Predictions of a model fitted to DFT for known or invented materials:

We ran ML-r²SCAN on the (11-20) surface of La8Mg23Al12Ga28 (P31m) and found that its electron work function is 3.8 eV.
When Al₁₂BaO₁₉ (P6₃/mmc) is calculated with ML-r²SCAN, the m_e* is 0.5 m0.
When LaBiZnO4 (P-1) is calculated with ML-r²SCAN, the static dielectric constant κ is 18.
When Lu6MoO12 (R-3) is calculated with ML-HSE, the high-frequency dielectric constant is 4.3.
When Br on S's site in MgZnCd6S8 (C2) (in the growth that favours it most) is calculated with ML-r2SCAN+rVV10 with HSE06 band edges (remark: further charges may be stable), the formation energy (E_F = E_g/2) is -0.2 eV.
We ran ML-r2SCAN+rVV10 on BL Ta₂Te (remark: this method failed a lab check) and found that its work of adhesion is 0.52 J m⁻².
We ran ML-r²SCAN on the aluminum–copper anti-site defect pair in AlZnCu₆ (Fm3̄m) (charge: 0) and found that its E_f (close antisite pair) is 0.1 eV.
We ran ML-r2SCAN+rVV10 on Ti₃O(0001) [P3̄1c] grown on indium fluoride (0001) [R3̄c] (remark: this method failed a lab check) and found that its interfacial work of separation is 4.3 J m⁻².
When a missing Zn atom in ZnAsS (Pmn2₁) (under the most favorable growth conditions for the defect) is calculated with ML-r2SCAN with HSE06 band edges (remark: further charges may be stable), the formation energy (E_F = E_g/2) is 0.7 eV.
We ran ML-r²SCAN on Al₇PrGeC₇ (P2₁/c) and found that its direction-averaged phonon thermal conductivity of the isotopically pure crystal at 300 K from the Boltzmann transport equation with r2SCAN is 8 W/(m·K).
We ran ML-r2SCAN+rVV10 on a-In₂O₃-P₂O₅ (35 mol% P₂O₅, balance In₂O₃) (remark: a learned potential made the glass) and found that its Young's modulus is 82 GPa.
We ran ML-r²SCAN on amorphous Si36Y35La29 oxide (remark: a learned potential made the glass) and found that its predicted energy gap including band tails is 4.4 eV.
We ran ML-r2SCAN with HSE06 band edges on InAlAs₂(110) with a VPt₃ overlayer (remark: this method failed a lab check) and found that its n-SBH is 0.6 eV.
When the V₅Zr (102) surface (I4̄2m) is calculated with ML-GGA-PBEsol, the surface energy σ is 2.4 J m⁻².
We ran ML-r2SCAN+U+rVV10 on CdMg₂O₃ (C2/m) and found that its B_0 is 164 GPa.
When the DyMn₃ (0001) surface (P6₃/mmc) is calculated with ML-RPBE, the DFT (RPBE) adsorption energy for H* is -0.7 eV.
When K3TiNb7O18 (C2/m) is calculated with ML-HSE, the predicted energy band gap is 0.3 eV.
When Ac7SnGe2N9 (Fdd2) is calculated with ML-r2SCANh (remark: without LO-TO splitting), the highest Γ-point phonon frequency is 669 1/cm.
We ran ML-r²SCAN on Ca2NbN3 (C2/c) and found that its m_e* is 0.9 m0.
We ran ML-r²SCAN on Rh₂₁Pt₂₆AlMg₃Nd₇ (P1) and found that its intraband plasma frequency is 2.4 eV.
We ran ML-HSE06 with spin-orbit coupling where it matters, over all directions on Ag₄Ti₂Mg₇Te₄S₉ (Fdd2) and found that its m_e* is 1.7 m0.
We ran ML-r²SCAN on the CoPdSr (101) surface (Imma) and found that its H adsorption energy (r2SCAN) is -0.8 eV.
When Cs9CdIn10AgH3 (I4/m) is calculated with ML-DD-r2SCANH with spin-orbit coupling, the predicted energy band gap is 0.9 eV.
We ran ML-r²SCAN on Au₈Ag₂CuV (Aem2) and found that its predicted energy band gap is 0.0 eV.